Estimates, from a fitted model

Columns: ML-estimated Poisson's ratio; ML-estimated characteristic Debye temperature [K]
monoclinic H4 O6 Sr1 Te1 (C2/c) = 0.30, 352
W$_{0.8}$Mo$_{0.2}$C$_{1.007}$ = 0.20, 676
Ba1 Nd2 O4 = 0.28, 350
Ba2 C3 = 0.33, 194
Sn3Ru5 = 0.34, 281
Cl9 Hg1 I1 Sb3 = 0.29, 143
Ba3 Cu2 K6 O8 = 0.31, 268
Ag1 Tl2 = 0.41, 112
B1 O8 Tb1 V2 = 0.33, 455
H2 N4 Rb1 S4 = 0.30, 203
Ba$_{0.42}$Ni$_4$Sb$_{3.61}$Sn$_{8.39}$ = 0.29, 261
Ba12Ag2O3F20 = 0.32, 260
Pb0.99Sr0.01O = 0.28, 160
cubic Al1 Nb1 Ti1 (Im-3m) = 0.30, 385
Ti0.2Nb0.8C0.91 = 0.21, 797
Eu4 P2 S1 = 0.22, 239
Gd$_{0.3}$Y$_{0.7}$Ni$_3$ = 0.31, 341
Al$_{0.8}$Fe$_{6.32}$Mo$_{0.0264}$W$_{0.8536}$ = 0.29, 413
Si1 Ta1 = 0.26, 406
Cd3Bi2O6 = 0.32, 246
cubic Al$_{0.6}$Ga$_{0.4}$Sb (F-43m) = 0.26, 285
Mg3Ti2S4N = 0.22, 482
Ag1 Pb1 S3 Sm1 = 0.30, 211
H1.95Sb0.05 = 0.27, 158
Ba5In3 = 0.29, 128
C2 Ti3 Tl1 = 0.21, 530
N1 Sr1 Ti2 = 0.26, 374
PdB2 = 0.33, 489
Gd$_{0.64}$Ce$_{0.36}$Ni$_3$ = 0.32, 300
Ba3 O7 Pb3 Sn1 = 0.29, 203
Ta$_{0.85}$Zr$_{0.15}$B$_{1.97}$ = 0.21, 675
TiNb$_{0.86}$Ga$_{0.097}$Cd$_{0.003}$ = 0.37, 271